Machine-learning estimates, not calculations

compound  theory  remark  result
AgMg (110) bonded to bixbyite-structured yttrium oxide (110)  surrogate r²SCAN+rVV10  this method failed a lab check: a work of adhesion's change between two substrates  reversible work per unit area to separate the interface into two free surfaces 1.4 J m⁻²
cubic YPt$_3$ (110)/cubic zinc thioaluminate (110) junction  surrogate r²SCAN+rVV10  this method failed a lab check: work of separation  work per unit area to separate the interface into two free surfaces 2 J m⁻²
Cmcm NbB(010) on R-3 MgPdF6(01-12)  surrogate r²SCAN+rVV10  this method failed a lab check: work of separation  work per unit area to separate the interface into two free surfaces 5.4 J m⁻²
hexagonal CoSn (0001)/indium monoselenide (0001) (P6$_3$/mmc) junction  surrogate r²SCAN+rVV10  this method failed a lab check: work of separation  work per unit area to separate the interface into two free surfaces 1 J m⁻²
trigonal Ni$_2$In$_3$ (10$\bar{1}$0)/orthorhombic TaNi$_3$ (001) junction  surrogate r²SCAN+rVV10  -  work per unit area to separate the interface into two free surfaces 3.8 J m⁻²
Pm-3m HoTl(110) on P4/nmm SmSF(001)  surrogate r²SCAN+rVV10  this method failed a lab check: work of separation  work per unit area to separate the interface into two free surfaces 1.5 J m⁻²
cubic thorium monoselenide (100)/rhombohedral PtCoO$_2$ (0001) junction  surrogate r²SCAN+rVV10  -  work per unit area to separate the interface into two free surfaces 4.8 J m⁻²
tetragonal tellurium dioxide (101)/orthorhombic indium(I) bromide (010) junction  surrogate r²SCAN+rVV10  -  work per unit area to separate the interface into two free surfaces 0.4 J m⁻²